{"compound": "vanadium(110) on top of gallium oxide (11−20) (corundum structure)", "method": "ML-r2SCAN+rVV10", "remark": "this method failed a lab check", "work of separation W_sep [J/m2]": 3.76}